* LaAl2Sb3 (space group Imm2): ML-r2SCAN shear modulus 25.4 GPa
* MgAl2C2(10-11) [P-3m1]/ScAl3N4(010) [Cm] [wurtzite (11-20)]: ML-r2SCAN+rVV10 with HSE06 band edges valence offset (film less substrate) 2.20 eV
* germanium–SiGe (Ge content 96.875%) heterointerface (substrate: GaAs0.3125P0.6875(001)): ML-HSE06+SOC (remark: this method failed a lab check) hole barrier from the first layer into the second 0.03 eV
* Sc3BiTe(100) (space group No. 129): ML-r2SCAN work function 3.36 eV
* AuSb2 on ZnO(10-10): ML-r2SCAN with HSE06 band edges (remark: this method failed a lab check) electron barrier 0.12 eV
* Ra4YEr7O16 (space group No. 62): ML-HSE06 electronic permittivity 3.82
* melt-quenched amorphous Ge–As–S (13 at.% Ge, 10 at.% As and 77 at.% S): ML-r2SCAN+rVV10 (remark: a learned potential made the glass) formation energy -0.10 eV/atom
* melt-quenched amorphous Ge–Sb–Te–Se (6 at.% Ge, 16 at.% Sb, 52 at.% Te and 26 at.% Se): ML-r2SCAN+D3 (remark: a learned potential made the glass) predicted gap without tail states 1.01 eV
* F-43m SiC(110) on I-42m Cu2HgGeS4(001), fit 2: ML-r2SCAN+rVV10 (remark: this method failed a lab check) work of separation 1.19 J/m²
* ScAu on top of AlGaAs2(001): ML-r2SCAN with HSE06 band edges (remark: this method failed a lab check) electron barrier 0.63 eV
* Cs2Pb3Br2F6 (space group No. 14): ML-HSE06 electronic permittivity 3.16
* Ba3NiON2(101) (space group No. 123), from the bulk band edges: ML-r2SCAN ionization potential 2.12 eV